Estimates for ideal, clean interfaces

[ML-estimated r2SCAN+rVV10] Co (111) (Fm-3m)/GeS (100) (Pnma) junction (remark: this method failed a lab check: work of separation): ideal work of separation (W_sep) = 1.55 J/m2
[ML-estimated r2SCAN+rVV10] Sn (100) (I41/amd)/Ni2Si (001) (Pnma) junction: ideal work of separation (W_sep) = 2.43 J/m2
[ML-estimated r2SCAN+rVV10] CoAl (110) (Pm-3m)/Co2B (101) (I4/mcm) junction: ideal work of separation (W_sep) = 4.42 J/m2
[ML-estimated r2SCAN+rVV10] Pnma Fe3C(010) on P-3m1 NiTe2(0001): ideal work of separation (W_sep) = 2.29 J/m2
[ML-estimated r2SCAN+rVV10] Pm-3m FeNi3(111) on F-43m InP(111)A (remark: this method failed a lab check: work of separation): ideal work of separation (W_sep) = 2.57 J/m2
[ML-estimated r2SCAN+rVV10] Ni3Si (110) (Pm-3m)/Nb2Se (100) (C2/m) junction: ideal work of separation (W_sep) = 3.22 J/m2
[ML-estimated r2SCAN+rVV10] LuIr2 (110) (Fd-3m)/NdSe (100) (Fm-3m) junction: ideal work of separation (W_sep) = 2.6 J/m2
[ML-estimated r2SCAN+rVV10] CuAlTe2 (001) (I-42d)/Te (10-10) (P3121) junction: ideal work of separation (W_sep) = 0.56 J/m2